Properties predicted by machine learning for real and hypothetical materials:

| crystal | space group | theory | B [GPa] |
|---|---|---|---|
| BaMoSN2 | Cm, #8 | ML-r²SCAN | 56 |
| Ni4FeCo5 | P4/mmm, #123 | ML-r²SCAN | 214 |